Values estimated by a neural network for real and hypothetical materials (not calculations).

## NiRu₂Zn₃ (space group P4/mmm)
ML-r2SCAN meta-GGA results
E_form: -0.07 eV per atom

## Na₄Li₂B₄SiTe₇(100) (space group C222₁)
ML-r2SCAN meta-GGA results
γ_surf: 0.21 J m⁻²

## amorphous Si95Al5 oxynitride with 25% N
ML-r2SCAN meta-GGA results
remark: a learned potential made the glass
ΔE_f: -2.36 eV per atom

## BaNaTiNbO₆ (space group F4̄3m)
ML-HSE06 hybrid DFT results
electronic part of the relative permittivity (ε_el): 5.18